Formula  Space group  Case  Theory  ΔEf [eV]
benitoite-type TiBaGe3O9  -  neutral germanium-site vacancy, Ge-rich conditions  ML-DFT-r2SCAN  8.8
Ga2SiTe  I-42d  neutral tellurium-site vacancy, Te-rich conditions  ML-DFT-r2SCAN  3.4
BeCaSe2O8  P-1  neutral oxygen-site vacancy, O-rich conditions  ML-DFT-r2SCAN  1.1
Fe5Ta  F-43m  neutral tantalum-site vacancy, Ta-rich conditions  ML-DFT-r2SCAN  3.4
Ni2CaS3  Pmmn  neutral sulfur-site vacancy, S-rich conditions  ML-DFT-r2SCAN  2.3
CuFe3Ta2Hf2Ge8  P4mm  neutral tantalum-site vacancy, Ta-rich conditions  ML-DFT-r2SCAN  2.2
Sn2NiNb6Mn5  P42/mmc  neutral nickel-site vacancy, Ni-rich conditions  ML-DFT-r2SCAN  2.1
Fe3Re  P63/mmc  neutral rhenium-site vacancy, Re-rich conditions  ML-DFT-r2SCAN  2.2
Fe21Cr2B6  Fm-3m  neutral boron-site vacancy, B-rich conditions  ML-DFT-r2SCAN  1.8
VAsO5  P-1  neutral oxygen-site vacancy, O-rich conditions  ML-DFT-r2SCAN  1.7
ScNb3O6  R32  neutral Nb vacancy, Nb-rich  ML-DFT-r2SCAN  3.9
Bi2Mo3O12  Pba2  neutral O vacancy, O-rich  ML-DFT-r2SCAN  3.7